Hf7Pd8Sn4Sb4 [I-4m2] by ML-r2SCAN+rVV10 → ε(0) 20.4
trigonal Cl6 Rb1 Rh1 Sb1 [P312, #149] by ML-r2SCAN and HSE06 → ε(0) 8.1
triclinic Cl1 I2 Sb1 [P-1, #2] by ML-r2SCANh → ε(0) 17.1
monoclinic Ce1 O6 Pa1 Sr2 [P21/c, #14] by ML-r²SCAN → ε(0) 20.0
ZnNi2WO6 [R3] by ML-r²SCAN → ε(0) 18.6
monoclinic Co1 O6 P2 [C2/m, #12] by ML-r2SCAN+U, with HSE06's ε∞ → ε(0) 6.31
trigonal Al3 In1 Te6 [P31, #144] by ML-r2SCAN+D4 → ε(0) 10.5
monoclinic As3 Cs1 In4 Se2 [C2/c, #15] by ML-r2SCAN and r2SCAN+rVV10 → ε(0) 13.9
rhombohedral Na1 S2 Sc1 [R-3m, #166] by ML-r²SCAN → ε(0) 14.0
rhombohedral O3 Tb1 Y1 [R-3, #148] by ML-r2SCAN and HSE06 → ε(0) 14.6
monoclinic Co1 Ge2 Mg1 O6 [C2/c, #15] by ML-r2SCAN+U and HSE06 → ε(0) 8.1
orthorhombic As2 Ba2 Cd1 [Cmc21, #36] by ML-r2SCAN and r2SCAN+rVV10 → ε(0) 17.5